Within ML-r2SCAN+rVV10, TlCl2 (I41/a, tetragonal) is found to have a hole effective mass of 4.6 m_0. La2NbVO8 (Pbca, orthorhombic) was studied in ML-r2SCAN, where its hole effective mass equals 5.4 m_0. Within ML-r2SCAN, CdSr(CO3)2 (R-3, rhombohedral) is found to have a hole effective mass of 3.3 m_0. BaMgCdAs2 (P3m1, trigonal) was studied in ML-r2SCAN+rVV10, where its hole effective mass equals 0.46 m_0. Within ML-r2SCAN+U+rVV10, K4Ti2Ni2Mo6I6O (P-1, triclinic) is found to have a hole effective mass of 1.87 m_0. PbTi3(P2O7)4 (R3, rhombohedral) was studied in ML-r2SCAN+U, where its hole effective mass equals 16.6 m_0. Within ML-r2SCAN+U+rVV10, Mn7Ge5Br6Cl18 (P2/c) is found to have a hole effective mass of 3.14 m_0. Ni3O4 (Cmmm) was studied in ML-r2SCAN+U, where its hole effective mass equals 1.69 m_0. Within ML-r2SCAN+rVV10, K4ScPbCl9 (P-4m2, tetragonal) is found to have a hole effective mass of 2.31 m_0. Within ML-r2SCAN, Sm2Cl3F3 (Pm-3m, cubic) is found to have a hole effective mass of 1.40 m_0. Within ML-r2SCAN+rVV10, C2H6N2O (P212121, orthorhombic) is found to have a hole effective mass of 6.8 m_0. Within ML-r2SCAN+rVV10, MgCdZn2O4 (I-42m, tetragonal) is found to have a hole effective mass of 1.79 m_0. SiGe3Te8 (P63, hexagonal) was studied in ML-r2SCAN+rVV10, without spin-orbit coupling, averaged at 300 K, over all directions, where its average hole effective mass equals 0.87 m_0. Within ML-r2SCAN, CsTlF4 (Pbcm) is found to have a hole effective mass of 5.2 m_0. Within ML-r2SCAN, LiTaN2 (Pna21, orthorhombic) is found to have a hole effective mass of 1.85 m_0. Ba8Ta2Co4O19 (P-3m1, trigonal) was studied in ML-r2SCAN, where its hole effective mass equals 11.6 m_0. Within ML-r2SCAN+U, YLu2Fe6F27 (P-3m1) is found to have a hole effective mass of 12.6 m_0. Within ML-r2SCAN, CaCuSO5 (C2/c, monoclinic) is found to have a hole effective mass of 6.1 m_0. Within ML-r2SCAN+U, Ac3Al2CrO9 (P-3m1, trigonal) is found to have a hole effective mass of 4.5 m_0. Rb2PoBr2Cl4 (I4/m, tetragonal) was studied in ML-r2SCAN+rVV10, where its hole effective mass equals 1.80 m_0. Zn3Y2O6 (I4/mmm) was studied in ML-r2SCAN, where its hole effective mass equals 1.13 m_0. TcC10N2H10Cl4 (C2/m, monoclinic) was studied in ML-r2SCAN+rVV10, where its hole effective mass equals 14.0 m_0. Within ML-r2SCAN+rVV10, Li2CsI3 (Immm, orthorhombic) is found to have a hole effective mass of 1.27 m_0. Ca4V3O7 (Pm, monoclinic) was studied in ML-r2SCAN+U, where its hole effective mass equals 8.5 m_0. Na2OsF7 (Pnma, orthorhombic) was studied in ML-r2SCAN, where its hole effective mass equals 24.8 m_0. Within ML-r2SCAN+rVV10, TlSBr (P21/c, monoclinic) is found to have a hole effective mass of 1.19 m_0. Rb4YLa3O8 (P4/n) was studied in ML-r2SCAN, where its hole effective mass equals 2.46 m_0. C9H11ClCu2O10 (Cmcm) was studied in ML-r2SCAN+rVV10, where its hole effective mass equals 8.4 m_0. Within ML-r2SCAN+rVV10, PdSBr2O6 (C2) is found to have a hole effective mass of 4.8 m_0. Within ML-r2SCAN+rVV10, Ba3Ra3Sr2Po8 (P21/c, monoclinic) is found to have a hole effective mass of 0.78 m_0. Within ML-r2SCAN+rVV10, C6H6CdN4S4 (P-1) is found to have a hole effective mass of 5.8 m_0. Tl2SiTe2Se (P21/c, monoclinic) was studied in ML-r2SCAN+rVV10, where its hole effective mass equals 0.67 m_0.